Surrogate-model predictions

Formula	Functional	Remark	Ideal work of separation [J/m²]
hexagonal Sc5Ge3(10-11) covered by cubic Ir(111)	ML-r2SCAN+rVV10	-	3.98
monoclinic Cu2SnS3(010) covered by tetragonal Hf2Ge(101)	ML-r2SCAN+rVV10	this method failed a lab check: work of separation	2.59
I4/m Nb5Te4(100) on R-3m LiPb(01-12)	ML-r2SCAN+rVV10	-	0.36
cubic TiIr3(100) covered by hexagonal Be(0001)	ML-r2SCAN+rVV10	-	5.22
cubic Mo(110) covered by cubic TbHg(100)	ML-r2SCAN+rVV10	-	3.39
tetragonal Nb21S8(100) covered by hexagonal Ru(10-10)	ML-r2SCAN+rVV10	-	4.48
tetragonal Sr2ZnN2(001) covered by cubic HfRu(111)	ML-r2SCAN+rVV10	this method failed a lab check: work of separation	2.21
rhombohedral SrSn2As2(0001) covered by W(111) [Pm-3n]	ML-r2SCAN+rVV10	-	2.73
cubic Si(110) covered by orthorhombic Ca2SnO4(101)	ML-r2SCAN+rVV10	-	1.56
R-3c Fe2O3(0001) on Fm-3m SrO(100)	ML-r2SCAN+rVV10	-	1.69
cubic BeS(110) covered by cubic Ti3InN(110)	ML-r2SCAN+rVV10	this method failed a lab check: work of separation	1.76
P42/mnm MoO2(100) on P3121 GeO2(10-10)	ML-r2SCAN+rVV10	this method failed a lab check: work of separation	2.84
trigonal Co2AlSi2(0001) covered by tetragonal TiAl(110)	ML-r2SCAN+rVV10	-	3.23
Pm-3m TaIr3(111) on P63mc MoN(11-20)	ML-r2SCAN+rVV10	-	4.36
cubic ZrIr3(100) covered by cubic Co2MnAl(111)	ML-r2SCAN+rVV10	-	5.7
Pm-3m RuAl(110) on R-3m PdCoO2(0001)	ML-r2SCAN+rVV10	-	5.26
Ga(010) on a RuB2(210) substrate	ML-r2SCAN+rVV10	this method has passed no lab check, and failed one on pairs that react	2.4
cubic TiN(100) covered by hexagonal Os(0001)	ML-r2SCAN+rVV10	-	2.58
tetragonal MgF2(101) covered by hexagonal Sm(0001)	ML-r2SCAN+rVV10	this method failed a lab check: work of separation	0.71
cubic CdSe(110) covered by cubic SrZrO3(110)	ML-r2SCAN+rVV10	-	1.15
orthorhombic ZrO2(100) covered by rhombohedral B(01-12)	ML-r2SCAN+rVV10	-	2.89
trigonal Er2O2Se(0001) covered by hexagonal NiSb(0001)	ML-r2SCAN+rVV10	this method failed a lab check: work of separation	2.31
cubic GaSb(111)A covered by hexagonal Nb5N6(0001)	ML-r2SCAN+rVV10	this method failed a lab check: work of separation	1.86
trigonal Pr2O2S(0001) covered by cubic ZrRu(111)	ML-r2SCAN+rVV10	this method failed a lab check: work of separation	1.94